Estimated by a model fitted to DFT

| crystal | theory | remark | W_sep [J m-2] |
|---|---|---|---|
| Im-3m Nb(100) on P21/m TiS3(001) | ML-estimated r2SCAN+rVV10 | this method failed a lab check: work of separation | 3.75 |
| cubic HoTl(100) with a tetragonal BaNb4O6(001) overlayer | ML-estimated r2SCAN+rVV10 | - | 2.72 |
| cubic CsHgF3(110) with a trigonal Ti3O(0001) overlayer | ML-estimated r2SCAN+rVV10 | this method failed a lab check: work of separation | 4.53 |
| orthorhombic Fe3Al2Si4(001) with a B2 HoHg(110) overlayer | ML-estimated r2SCAN+rVV10 | - | 2.74 |
| cubic ZnSe2(110) with a ζ-Fe2N-type V2C(110) overlayer | ML-estimated r2SCAN+rVV10 | this method failed a lab check: work of separation | 3.8 |
| cubic SrMg(111) with a body-centered cubic W(111) overlayer | ML-estimated r2SCAN+rVV10 | - | 2.73 |
| Na(110) on RuO2(101) (rutile structure) | ML-estimated r2SCAN+rVV10 | this method has passed no lab check, and failed one on pairs that react | 1.94 |
| orthorhombic AlGaN2(010) [wurtzite (10-10)] with a NaCl-type NaI(100) overlayer | ML-estimated r2SCAN+rVV10 | - | 0.43 |